Surrogate-model predictions

## Fm-3m Rh2P(110) on Pm-3m ScPt3(111)
ML-predicted r2SCAN+rVV10 results
work of separation: 3.28 J/m²

## R-3m Ti8C5 (0001) grown on Fm-3m KCl (100)
ML-predicted r2SCAN+rVV10 results
remark: this method failed a lab check: work of separation
work of separation: 0.48 J/m²

## Pm-3m TbMg (110) grown on R-3m NaInS2 (10-14)
ML-predicted r2SCAN+rVV10 results
remark: this method failed a lab check: work of separation
work of separation: 1.63 J/m²

## I4/mmm HfH2 (112) grown on Fm-3m ScSb (100)
ML-predicted r2SCAN+rVV10 results
work of separation: 1.74 J/m²